Neural-network predictions for materials that may not exist (not first-principles results).

amorphous Se57Ge26S17 by ML-r²SCAN (remark: a learned potential made the glass) -> static dielectric constant ε0 7.1
orthorhombic Pt16Fe7CrN8 [Cmm2] by ML-r²SCAN -> bulk modulus 228 GPa
Pd2Si(11-21)/InBO3(10-11) interface by ML-r²SCAN+rVV10 with HSE06 band edges (remark: this method failed a lab check) -> Schottky barrier height for electrons 1.4 eV
InAs(100) covered by NiAs by ML-r²SCAN -> interface energy E_int 0.9 J m⁻²
amorphous Si50Sr26Al19B5 oxide by ML-r²SCAN+rVV10 (remark: a learned potential made the glass) -> formation energy -3.1 eV/atom
Pd6SiB [P4/mmm] by ML-r²SCAN -> estimated E_gap 0.0 eV
amorphous La0.5Al0.41Ca0.09O0.71N0.5 by ML-r²SCAN with HSE06's shift (remark: a learned potential made the glass; this method failed a lab check) -> estimated Eg (Tauc) 3.3 eV
Mg4Ir2GaSi [P-6m2] by ML-r²SCAN -> estimated E_gap 0.0 eV
tetragonal PO5As [P4/n] by ML-r²SCAN -> optical dielectric constant 3.1
orthorhombic Zn2V5C3 [Cmmm], neutral carbon vacancy (Vac_C), C-rich conditions by ML-r²SCAN -> defect formation energy 2.0 eV
amorphous TiO2-Ta2O5-WO3 (molar ratio 59.5:26.6:13.9) by ML-r²SCAN+rVV10 (remark: a learned potential made the glass) -> formation energy -3.0 eV/atom
amorphous S41Sb27Ge19Te8Ga5 by ML-r²SCAN+D3 (remark: a learned potential made the glass) -> formation energy -0.2 eV/atom
triclinic ScNpO6H2 [P-1] by ML-r²SCAN+rVV10 -> shear modulus 35 GPa
Al2O3/AuMg interface by ML-r²SCAN (remark: a learned potential made the glass) -> unrelaxed work of adhesion 1.6 J m⁻²
monoclinic VTaBa2O6 [C2/m] by ML-r²SCAN+U -> hole eff. mass 8 mₑ
rhombohedral Cu4TaBa3Ge3 [R3m] by ML-r²SCAN -> electrical resistivity at 300 K 93 micro-ohm cm
TiAl(101) on a B-terminated ScB2(11−21) substrate by ML-r²SCAN+rVV10 (remark: this method failed a lab check) -> interfacial work of separation 4.3 J m⁻²
cubic Sn2RuNb3C [Fd-3m] by ML-PBEsol -> bulk modulus 201 GPa
monoclinic Nb2Pt2O7 [C2/m] by ML-r²SCAN -> optical dielectric constant 6.4
Al2O3/Pb3Tc interface by ML-r²SCAN (remark: a learned potential made the glass) -> unrelaxed work of adhesion 0.3 J m⁻²
monoclinic AgCuNd [C2/m] by ML-r²SCAN -> ħω_p 3.9 eV
orthorhombic In4SrS7 [Pmmn] by ML-r²SCAN+rVV10 -> hole eff. mass 1.5 mₑ
YbIn(110) deposited on SnO2(100) by ML-r²SCAN+rVV10 (remark: this method failed a lab check) -> interfacial work of separation 2.8 J m⁻²
hexagonal PbAgSm [P63mc] by ML-r²SCAN -> enthalpy of formation -0.6 eV/atom